Rough figures, taken from calculations and perturbed at random

Q: What does approximate r2SCAN give for the +2 state of S on the As site paired with a As vacancy in AlAs (zinc-blende) (remark: The guest and the vacancy have formal charges of one sign, so they may repel, and be kept together only by the definition)?
A: The hopping barrier for long-range diffusion (in all three dimensions) is 2.34 eV.

Q: What does approximate r2SCAN give for Cl_O bound to a nearest-neighbour O vacancy in the +1 charge state in LaAlO3 (rhombohedral) (remark: The final single points moved r2SCAN's barrier by +0.20 eV, so it depends on the k-points, or on which electronic state a run finds)?
A: The hopping barrier for long-range diffusion (at least along [1 1 0]) is 2.85 eV.

Task: estimate the approximate r2SCAN result for diffusing Al interstitials carrying total charge +3 in InGaAs2 in P-4m2 (ordered zinc-blende).
Answer: migration enthalpy (within the (0 0 1) plane) 1.49 eV

Task: estimate the approximate r2SCAN result for vacancy-assisted Si on Al sites (with V_Al) in the -2 charge state in θ-Al2O3.
Answer: activation energy for migration (along [0 1 0]) 3.42 eV

Task: estimate the approximate r2SCAN result for Al_Ga + V_Ga complex carrying total charge -3 in GaP (zinc-blende).
Answer: migration enthalpy (in all three dimensions) 1.73 eV